Estimates, from a fitted model

# ML-estimated refractive index
Cs3FeC6O6: 1.68
Co2GeS4: 3.25
TiSeO5: 1.96
Cu0.9Ag0.1I: 2.32
Nd3V2N5O2: 3.01
Ca2NbGaSe6 (I4/m): 2.86
B2AuI4: 2.37
Zn5S3O2: 2.21
Ca2V2ZnH4O10: 1.89
Rb0.1K1.9NaTiF6: 1.40
YLa2BrO4: 2.01
NH4SnF3 (Pm-3m): 1.63
K2Cu4As4O15: 1.78
Cs2LiBiMo3O12: 1.90
RbRe0.9Pd0.1F8: 1.52
Na3MnPCS7: 2.00